Estimates for ideal, clean interfaces

{"formula": "Bi₂Te₂S(0001) on a PrCuS₂(001) substrate", "xc": "surrogate r2SCAN+rVV10", "work of separation [J/m²]": 0.27}
{"formula": "Pnma Co2Si(001) on Fm-3m KF(100)", "xc": "surrogate r2SCAN+rVV10", "remark": "this method failed a lab check: work of separation", "work of separation [J/m²]": 0.49}
{"formula": "RbCl(100) on a NaScO₂(101̄4) substrate", "xc": "surrogate r2SCAN+rVV10", "work of separation [J/m²]": 0.37}
{"formula": "CoPt(101) on a KCl(100) substrate", "xc": "surrogate r2SCAN+rVV10", "remark": "this method failed a lab check: work of separation", "work of separation [J/m²]": 0.43}
{"formula": "TaSi₂(101̄1) on a WSi₂(110) substrate", "xc": "surrogate r2SCAN+rVV10", "work of separation [J/m²]": 3.49}
{"formula": "Pd₃Te₂(010) on a Ti(101̄0) substrate", "xc": "surrogate r2SCAN+rVV10", "work of separation [J/m²]": 3.64}
{"formula": "Fd-3m NdPt2(111) on I4/mcm Hf2Ge(112)", "xc": "surrogate r2SCAN+rVV10", "work of separation [J/m²]": 4.06}
{"formula": "Ni₃Se₂(112̄0) on an InGaAs₂(112) [zincblende (110)] substrate", "xc": "surrogate r2SCAN+rVV10", "remark": "this method failed a lab check: work of separation", "work of separation [J/m²]": 2.09}
{"formula": "Ta₂Ni(110) on a tetragonal ZrO₂(001) substrate", "xc": "surrogate r2SCAN+rVV10", "remark": "this method failed a lab check: work of separation", "work of separation [J/m²]": 3.11}
{"formula": "Mo₃Si(111) on a NbP(101) substrate", "xc": "surrogate r2SCAN+rVV10", "work of separation [J/m²]": 3.99}
{"formula": "Ag(100) on a Ru(101̄0) substrate", "xc": "surrogate r2SCAN+rVV10", "work of separation [J/m²]": 2.88}
{"formula": "PtGe₂(110) on a Hf(0001) substrate", "xc": "surrogate r2SCAN+rVV10", "work of separation [J/m²]": 3.42}
{"formula": "NaInSe₂(101̄4) on a La₂O₂Te(102) substrate", "xc": "surrogate r2SCAN+rVV10", "work of separation [J/m²]": 0.7}
{"formula": "TaAs(001) on a LaZn₅(112̄1) substrate", "xc": "surrogate r2SCAN+rVV10", "work of separation [J/m²]": 3.56}
{"formula": "Ti₂AlC(0001) on a VB(010) substrate", "xc": "surrogate r2SCAN+rVV10", "work of separation [J/m²]": 5.37}
{"formula": "bcc W(110) on a MgPd(111) substrate", "xc": "surrogate r2SCAN+rVV10", "work of separation [J/m²]": 3.52}
{"formula": "Pnma NiSi(011) on P63/mmc Tl(10-11)", "xc": "surrogate r2SCAN+rVV10", "work of separation [J/m²]": 1.44}
{"formula": "NbB₂(0001) on a Li(111) substrate", "xc": "surrogate r2SCAN+rVV10", "work of separation [J/m²]": 3.46}
{"formula": "PdGa(100) on a hexagonal CdS(112̄0) substrate", "xc": "surrogate r2SCAN+rVV10", "remark": "this method failed a lab check: work of separation", "work of separation [J/m²]": 1.16}
{"formula": "I41md TaP(001) on Pmmn Cu3Al(001)", "xc": "surrogate r2SCAN+rVV10", "work of separation [J/m²]": 4.2}
{"formula": "Au(111) on TaN-terminated Ta₂N(101̄1)", "xc": "surrogate r2SCAN+rVV10", "remark": "this method has passed no lab check, and failed one on pairs that react", "work of separation [J/m²]": 2.54}
{"formula": "Ca₃PN(100) on a BP(110) substrate", "xc": "surrogate r2SCAN+rVV10", "work of separation [J/m²]": 1.62}
{"formula": "Mo₂C(010) on a TmMg(110) substrate", "xc": "surrogate r2SCAN+rVV10", "work of separation [J/m²]": 3.7}
{"formula": "TaNi₃(010) on an InSe(0001) (P6₃/mmc) substrate", "xc": "surrogate r2SCAN+rVV10", "remark": "this method failed a lab check: work of separation", "work of separation [J/m²]": 1.55}